Surrogate-model predictions

According to surrogate HSE06, the C_Ga substitutional defect and a single Ca atom replacing Ga side by side in wurtzite GaN has a binding energy (positive if they attract) (Fermi level at the conduction band's bottom) of 1.17 eV.
According to ML-predicted HSE06, a complex of substitutional Br on the O sublattice and substitutional In on the Al sublattice in theta-Al2O3 has a fixed-charge binding energy for Br_O(+1) + In_Al(0) → Br_O–In_Al(+1) of 0.14 eV.
According to ML-predicted HSE06, F at an interstitial site immediately neighbouring an extra Na atom between lattice sites in diamond cubic Si (space group Fd-3m) has a binding energy, neutral complex from neutral partners of 1.5 eV.
At the surrogate HSE06 level, a single Mn interstitial and one Na atom in place of a host Si atom on neighbouring sites in beta-Si3N4 (space group P63/m) shows a binding energy of the 0 complex of 3.64 eV.
At the ML-HSE06 level, Sb occupying one C site directly beside one O atom in an interstitial position in 4H-SiC (space group P63mc) shows a neutral-state association energy of 0.72 eV.
According to surrogate HSE06, the Si-on-Hf substitution and the Na interstitial on neighbouring sites in m-HfO2 has a binding energy (positive if they attract) (Fermi level at mid-gap) of 0.88 eV.
According to ML-HSE06, a N_O substitution beside arsenic on the oxygen site in α-quartz SiO2 has a neutral-state association energy of 2.11 eV.
At the surrogate HSE06 level, one H atom in an interstitial position and interstitial Li side by side in monoclinic Ga2O3 shows a binding energy (positive if they attract) (H_i(+1) + Li_i(+1) → H_i–Li_i(+2)) of -0.23 eV.
According to surrogate HSE06, substitutional Si on the Zr sublattice beside Na substituting for Hf in HfZrO4 (space group Pc) (an ordered alloy) has a neutral-state association energy of 1.35 eV.
At the ML-estimated HSE06 level, the first-neighbour pair formed by a single As atom replacing N and the C interstitial in wurtzite AlN shows a binding energy of the pair in charge state +2 of 1.25 eV.
According to ML-HSE06, Si on the O site paired with a Sr atom occupying a Zr site in monoclinic ZrO2 (space group P21/c) has a binding energy (positive if they attract) (Si_O(0) + Sr_Zr(-2) → Si_O–Sr_Zr(-2)) of 0.61 eV.
At the ML-estimated HSE06 level, a complex of S in place of one O atom and an extra, interstitial O atom in bixbyite Y2O3 shows a binding energy (positive if they attract) (S_O(+4) + O_i(0) → S_O–O_i(+4)) of 2.8 eV.